Predictions of a model fitted to DFT

Task: estimate the ML-r²SCAN result for Sc₄SnC₂S in P6̄m2.
Answer: CIE L* 73

Task: estimate the ML-r²SCAN result for Ca₂PtCu₃Al₄ in P4̄m2.
Answer: CIE L* 87

Q: What does ML-r²SCAN give for Y₁₂AlAg₃Sn₄ in Pmmm?
A: The CIE L* is 74.

Task: estimate the ML-r²SCAN result for Ni₅PtBi₂ in Pbam.
Answer: CIE L* 82